Predictions of a model fitted to DFT for possibly hypothetical materials (not simulated directly).

We ran ML-r2SCAN meta-GGA on the (0001) LaTi2Ta6Mo surface [R-3m] and found that its specific surface energy is 1.5 J/m^2.

When Nb (110)/GaSb (100), coincidence cell 2 is calculated with ML-r2SCAN+rVV10 (remark: this method failed a lab check), the work of separation is 2.7 J/m^2.

When Zn4B6O13 [I-43m] is calculated with ML-r2SCAN meta-GGA, the r2SCAN electronic dielectric constant is 3.2.

We ran ML-r2SCAN meta-GGA on the (0 5 1) YPd2Cu2Ag surface [Imm2] and found that its vacuum work function is 4.0 eV.